Estimates, from a fitted model

Columns: ML-estimated transverse sound velocity [km s⁻¹]; ML-estimated Debye temperature [K]; ML-estimated bulk modulus [GPa]; ML-estimated thermal conductivity λ [W/(m K)]
Na₀.₀₁Li₁.₉₃Si₁.₅₃Ag₀.₅₃ (space group No. 216) 3.5, 450, 56, 20
Al₀.₂Ga₀.₈V₄S₈ (space group No. 216) 3.4, 400, 109, 2.4
Sr₅AgSn₂Sb₅ 2.1, 210, 39.8, 0.75
Na₀.₈₅Sr₀.₁₅ 1.5, 150, 7.5, 63
CaScS₃ 3.4, 370, 67, 2.3
Ti2BS 5.0, 650, 164, 31
Zr2Pt 1.8, 200, 144, 9
TiSi0.291C0.679 5.7, 800, 189, 39